# Approximate values from a learned model for possibly hypothetical materials (not calculations)

Compound & Method & Remark & E$_{v}$(RbSmSe$_{2}$) - E$_{v}$(MoTe$_{2}$) [eV] \\
\hline
R-3m RbSmSe2(10-14) on P63/mmc MoTe2(0001) & ML-r2SCAN+rVV10 with HSE06 band edges & 4f levels left out & 0.0 \\